crystal  space group  functional  CB1–CB2 separation within the CBM spin channel [eV]
CaPu<sub>3</sub>SiAg<sub>2</sub>O<sub>14</sub>  P-3  ML-DFT (r2SCAN)  0.03
Mo<sub>31</sub>PO<sub>48</sub>  R3  ML-r2SCAN+U  0.02
In<sub>3</sub>Cr<sub>2</sub>Ti(SbO<sub>4</sub>)<sub>6</sub>  P1  ML-r2SCAN+U  0.85
PtRuSnO<sub>6</sub>  P4<sub>2</sub>nm  ML-DFT (r2SCAN)  0.03
SrAc<sub>2</sub>IrO<sub>6</sub>  P2<sub>1</sub>/c  ML-DFT (r2SCAN)  0.00
elpasolite Cs<sub>2</sub>LiCeBr<sub>6</sub>  -  ML-r2SCAN+U  0.00
Hf4Ta4V3CuO24  P42nm  ML-r2SCAN+U  0.02
Na<sub>4</sub>Tm<sub>5</sub>HfOs<sub>2</sub>O<sub>16</sub>  P1  ML-DFT (r2SCAN)  0.08
Li<sub>2</sub>Mg<sub>2</sub>Cu<sub>2</sub>SbPO<sub>10</sub>  P-1  ML-r2SCAN+U  0.03
B<sub>6</sub>H<sub>6</sub>MnN<sub>4</sub>S<sub>2</sub>  P2<sub>1</sub>/c  ML-r2SCAN+rVV10  0.00
InUAs<sub>4</sub>Br<sub>2</sub>  C2  ML-r2SCAN+U  0.08
MoTcBr<sub>7</sub>  P2<sub>1</sub>/m  ML-r2SCAN+rVV10  0.01